Machine-learned estimates follow: all values approximate what the named method would give, and none is a calculation or measurement. Some random noise has been added.

Entry for MgO(110) covered first with C at a coverage of 0.44 ML and then with TiN(001) (remark: not checked against measurements): ML-predicted r²SCAN work of separation (relaxed, with the impurity staying on whichever surface gives the lower energy) = 0.7 J/m2.
The ML-predicted r²SCAN prediction for the segregation energy per dopant atom of a single C atom replacing Si in the interfacial region of VIr3/Si(111) (remark: an idealized interface) is -0.8 eV.
If ML-predicted HSE is used for Co on the W site paired with Se on the S site (Co_{W}–Se_{S}) in tungstenite (WS₂) (No. 194), the resulting pair binding energy (> 0 is attractive) for neutral pair from neutral constituents is about 0.3 eV.
The ML-predicted r²SCAN result for the separation energy per unit area (after relaxation, impurity kept on the side that minimizes the energy) of Sn(100)/Mo2N(101) with Cl at 11.8 atoms per nm² between film and substrate (remark: not checked against measurements) is 0.3 J/m2.
For reference, the ML-predicted HSE total vacancy-dopant binding energy for a vacancy decorated with one N and one Ga on adjacent substitutional sites in Ge (remark: all defects neutral) is about 2.56 eV.
For Pt(111) on corundum-structured In2O3(11-20) with 9.8 atoms/nm² of Cl trapped beneath the film (remark: this method failed a lab check: a work of adhesion's change between two substrates), we find the ML-predicted r2SCAN+rVV10 separation energy per unit area (after relaxation, impurity kept on the side that minimizes the energy) to be 0.5 J/m2.
As for Pt2Si on Si(111) with the Sc_i defect at the interface (remark: an idealized interface), the interface segregation energy (lowest-energy interface site minus semiconductor bulk site) with ML-predicted r²SCAN comes out at -2.8 eV.
Applied to the strontium–zirconium complex (Sr_Si–Zr_i) in beta-trisilicon tetranitride, ML-predicted HSE gives the Eb (neutral pair from neutral constituents, positive means attraction) as 9.22 eV.
The value we adopt for the ML-predicted HSE incremental interstitial binding energy of one Cu atom in an interstitial position trapped by a dopant-vacancy complex of composition SV in diamond-cubic germanium (remark: all defects neutral) is 3.4 eV.
